ML estimates for materials that may not exist

Q: What does ML-r2SCAN+rVV10 give for Ca₂Y₃Tc₂Ge₂B₂ (space group P1) (remark: probably metallic, and in good metals electrons carry most of the heat)?
A: The minimal lattice thermal conductivity (k_min) is 0.775 W/(m K).

Task: estimate the ML-r2SCAN result for Zn₃PN (space group P4/mbm).
Answer: minimal lattice thermal conductivity (k_min) 1.10 W/(m K)

Task: estimate the ML-r2SCAN result for Zr₄SbN₂S (space group P6̄m2) (remark: probably metallic, and in good metals electrons carry most of the heat).
Answer: minimal lattice thermal conductivity (k_min) 1.12 W/(m K)

Task: estimate the ML-r2SCAN result for Sr₂PaFe₂B₂N₄ (space group Cm) (remark: probably metallic, and in good metals electrons carry most of the heat).
Answer: minimal lattice thermal conductivity (k_min) 1.09 W/(m K)

Q: What does ML-r2SCAN give for Y₂Ca₃RhSi₄ (space group P4̄m2) (remark: probably metallic, and in good metals electrons carry most of the heat)?
A: The minimal lattice thermal conductivity (k_min) is 0.828 W/(m K).

Task: estimate the ML-r2SCAN result for CaScAu₂ (space group P4/mmm) (remark: probably metallic, and in good metals electrons carry most of the heat).
Answer: minimal lattice thermal conductivity (k_min) 0.511 W/(m K)

Task: estimate the ML-r2SCAN result for AgScAsSb (space group R3m) (remark: probably metallic, and in good metals electrons carry most of the heat).
Answer: minimal lattice thermal conductivity (k_min) 0.523 W/(m K)

Task: estimate the ML-r2SCAN result for Sr₂Pt₈Zn (space group P3̄m1) (remark: probably metallic, and in good metals electrons carry most of the heat).
Answer: minimal lattice thermal conductivity (k_min) 0.627 W/(m K)

Task: estimate the ML-r2SCAN result for Sr₅Si₂Bi (space group I4/mcm) (remark: probably metallic, and in good metals electrons carry most of the heat).
Answer: minimal lattice thermal conductivity (k_min) 0.473 W/(m K)

Q: What does ML-r2SCAN give for Cu₈SiRe₂ (space group C2/m) (remark: probably metallic, and in good metals electrons carry most of the heat)?
A: The minimal lattice thermal conductivity (k_min) is 1.02 W/(m K).

Task: estimate the ML-r2SCAN result for NaZnBi6 (space group P6/mmm) (remark: probably metallic, and in good metals electrons carry most of the heat).
Answer: minimal lattice thermal conductivity (k_min) 0.234 W/(m K)

Q: What does ML-r2SCAN give for KTbS₂ (space group R3̄m)?
A: The minimal lattice thermal conductivity (k_min) is 0.644 W/(m K).